crystal  space group  system  functional  remark  result
face-centered cubic Ag(100)/InSe(0001) [P63/mmc] junction  -  -  ML-r2SCAN+rVV10  this method failed a lab check  work of separation 0.61 J m⁻²
Zr in Mo at 800 K  -  -  ML-r²SCAN  -  free energy of solute segregation to grain boundaries -0.59 eV
CaHf(SO4)3  R3c  -  ML-r²SCAN  -  estimated E_g 5.63 eV
Ti3VMo4(112) slab  Immm  -  ML-r²SCAN  -  work function Φ 4.55 eV
VNb2O6(001) slab  P42/mnm  -  ML-r²SCAN  -  surface formation energy 1.38 J m⁻²
hexagonal Al5C3N(0001)/orthorhombic SnS(100) stack  -  -  ML-r2SCAN+rVV10 with HSE06 band edges  -  barrier height for holes going from the film to the substrate -0.21 eV
a-SiO2/a-HfO2 interface with Pb–U oxide interlayer (cation ratio 75:25)  -  -  ML-r²SCAN  a learned potential made the glass; this method failed a lab check; the HfO2 is largely crystalline  change in threshold voltage -0.632 V
KTl2LaS3(100) slab  P21/m  -  ML-r2SCAN+rVV10  -  surface formation energy 0.22 J m⁻²
Mg2BeTe3  Cmc21  -  ML-DD-r2SCANH with spin-orbit coupling  -  estimated E_g 3.72 eV
η′-Cu6Sn5(110)/cubic ScAuSn(110) junction  -  -  ML-r2SCAN+rVV10  this method failed a lab check  work of separation 2.06 J m⁻²
31.5Ga2O3-46.2TiO2-18.5Sc2O3-3.8Y2O3 glass (mol%)  -  -  an ML model of a learned potential  -  density (d) 4.31 g/cm^3
Sc7Mn2NbO17(01-12) slab  P3m1  -  ML-r²SCAN  -  ionisation energy 5.85 eV
PbCu12Mn5Ge6Se24  C2  -  ML-HSE  -  estimated E_g 0.94 eV
La2SnTi3  P6/mmm  -  ML-r²SCAN  -  estimated E_g 0.00 eV
LiBa2Ag  R3m  -  ML-GGA-PBEsol  -  room-temperature resistivity 53 μΩ·cm
Ti2Lu3Si  P63/mmc  (10-10) surface  ML-RPBE  -  H adsorption energy (RPBE) -0.96 eV